VB2(10-12) (P6/mmm)/AlAs(110) (F-43m), lattice match 3 | ML-r2SCAN+rVV10 with HSE06 band edges (remark: this method failed a lab check) | Schottky barrier to the conduction band: 0.85 eV
amorphous As30In11Se59 | ML-r2SCAN+rVV10 (remark: a learned potential made the glass) | formation energy per atom (E_form): -0.17 eV/atom
Na7SrAl8O15N (P1) | ML-HSE06 | predicted energy gap: 3.94 eV
Tl on BeTe(110) | ML-r²SCAN | interfacial energy σ: 0.21 J/m²